Properties predicted by machine learning for possibly hypothetical materials:

| compound | space group | system | method | remark | result |
|---|---|---|---|---|---|
| Ca1 Cu3 O4 | Cmmm | - | ML-r2SCAN+U | - | predicted electronic band gap 1.21 eV |
| Ga1 La3 Sc2 | Cmmm | - | ML-r²SCAN | - | plasma frequency 2.70 eV |
| amorphous SiO$_2$/HfO$_2$ stack with an oxide layer whose cations are 50% cerium and 50% lithium | - | - | ML-r²SCAN | a learned potential made the glass; this method failed a lab check; the HfO2 is largely crystalline | gate threshold voltage shift -0.726 V |
| In$_{0.1875}$Ga$_{0.8125}$As$_{0.0625}$Sb$_{0.9375}$/GaAs$_{1-x}$Sb$_x$ (x = 0.75), pseudomorphic on InP(110) | - | - | ML-HSE06 + SOC | this method failed a lab check | conduction-band edge of the second layer above that of the first layer 0.07 eV |
| Hf4VBi2 | I4/mcm | - | ML-r²SCAN | - | heat of formation -0.24 eV/atom |
| NbRh$_3$/BeTe(001) | - | - | ML-r²SCAN | - | specific interfacial energy 0.97 J m-2 |
| ordered Rb$_{0.5}$Na$_{0.5}$TaGe$_3$O$_9$ | P$\bar{1}$ | - | ML-r²SCAN | - | modulus of rigidity (G) 36.9 GPa |
| Co1 Ni12 Os11 | P4/mmm | - | ML-r2SCAN, quasi-harmonic to first order | - | α$_V$/3 at 300 K (r2SCAN) 7.7 ppm/°C |
| Cu4 Se4 Ti1 | I$\bar{4}$2m | (001) facet | ML-r2SCAN+rVV10 | - | ionization energy 5.54 eV |
| Ba1 S4 Sn3 | Pm | - | ML-HSE | - | electronic contribution to the dielectric constant 9.4 |
| KPrTe$_2$(10$\bar{1}$4) covered by TaN(10$\bar{1}$0) [P$\bar{6}$m2] | - | - | ML-r2SCAN+rVV10 | this method failed a lab check | W$_{sep}$ 0.62 J m-2 |
| RbZrIn3Sn3O13 | Pnma | - | ML-HSE | - | predicted electronic band gap 3.36 eV |